Machine-learning estimates, not calculations

We ran ML-r2SCAN+rVV10 on cubic Cu(110) on top of orthorhombic Ni2Si(001) and found that its work of separation is 4.16 J/m².

We ran ML-r2SCAN+rVV10 on hexagonal Ti(0001) on top of tetragonal LaOF(100) (remark: this method failed a lab check: work of separation) and found that its work of separation is 1.55 J/m².

We ran ML-r2SCAN+rVV10 on Pm-3m YZn(110) on P63/m Nb3Se4(10-10) and found that its work of separation is 2.03 J/m².

When cubic LaRu2(110) on top of tetragonal Zr3Si(110) is calculated with ML-r2SCAN+rVV10, the work of separation is 4.34 J/m².

We ran ML-r2SCAN+rVV10 on P63/mmc AlTi4N3(0001) on Fm-3m Ir(111) and found that its work of separation is 6.38 J/m².

When orthorhombic BaTiO3(100) on top of trigonal Li2CeP2(10-11) is calculated with ML-r2SCAN+rVV10, the work of separation is 1.24 J/m².

We ran ML-r2SCAN+rVV10 on P-6m2 WN(0001) on R-3m RbYS2(0001) (remark: this method failed a lab check: work of separation) and found that its work of separation is 0.82 J/m².

We ran ML-r2SCAN+rVV10 on Im-3m K(111) on Cmcm Hf3AlN(001) and found that its work of separation is 0.82 J/m².

When cubic Ir3Ge7(100) on top of cubic NdSb(100) is calculated with ML-r2SCAN+rVV10, the work of separation is 1.5 J/m².

We ran ML-r2SCAN+rVV10 on R-3m PtCoO2(01-12) on Cmc21 Sr2Nb2O7(010) (remark: this method failed a lab check: work of separation) and found that its work of separation is 0.81 J/m².

When hexagonal Os(0001) on top of hexagonal ZnO(11-20) is calculated with ML-r2SCAN+rVV10 (remark: this method failed a lab check: work of separation), the work of separation is 2.02 J/m².

We ran ML-r2SCAN+rVV10 on rhombohedral Ti5Al2C3(0001) on top of trigonal Rb2PtC2(10-10) (remark: this method failed a lab check: work of separation) and found that its work of separation is 0.39 J/m².

We ran ML-r2SCAN+rVV10 on rhombohedral Cs2O(0001) on top of cubic InAs(111)A and found that its work of separation is 0.38 J/m².

We ran ML-r2SCAN+rVV10 on tetragonal TbVO4(110) on top of rhombohedral ZnSnF6(11-20) and found that its work of separation is 1.05 J/m².

When hexagonal YCu5(10-10) on top of cubic Cs2TeBr6(100) is calculated with ML-r2SCAN+rVV10 (remark: this method failed a lab check: work of separation), the work of separation is 0.42 J/m².

We ran ML-r2SCAN+rVV10 on hexagonal Zr5Si3(10-10) on top of cubic NbN(100) and found that its work of separation is 3.16 J/m².